Machine-learning estimates, not calculations

polar orthorhombic HfO2, diffusing Fe interstitials with charge 0; ML-predicted r2SCAN; migration barrier 1.43 eV
cubic In2O3, O interstitial immediately neighbouring Ca at a site normally held by In; ML-HSE06; equilibrium binding energy at the conduction band's bottom 0.19 eV
silicon-I, complex formed by Ni at an interstitial site and vanadium at an interstitial site; ML-predicted hybrid DFT (HSE06); binding energy (positive if they attract) (Ni_i(0) + vanadium_i(0) → Ni_i–vanadium_i(0)) 0.42 eV
bixbyite Y2O3, complex of P on the Y sublattice and a single Ca atom replacing Y at nearest-neighbour separation; ML-estimated HSE06 (remark: shallow levels aren't counted); thermodynamic charge transition level (+1/-1) from the valence band 3.99 eV
NiSi, F in interstitial configuration, orthorhombic; ML-r2SCAN; rate-limiting migration barrier 0.56 eV
wurtzite GaN, Cd at a Ga site paired with a Cl_N substitution; ML-estimated HSE06; binding energy associated with Cd_Ga(-1) + Cl_N(+2) → Cd_Ga–Cl_N(+1) 1.36 eV
3C-SiC, complex of an extra Ni atom between lattice sites and Ge occupying one Si site at nearest-neighbour separation; ML-estimated HSE06; pair binding energy (Ge_Si(0) + Ni_i(+1) → Ge_Si–Ni_i(+1)) 0.01 eV
diamond-cubic Ge in Fd-3m, F on Ge's site next to P on Ge's site; estimated HSE06 (remark: shallow levels aren't counted); transition level below conduction band (-1/-2) 0.03 eV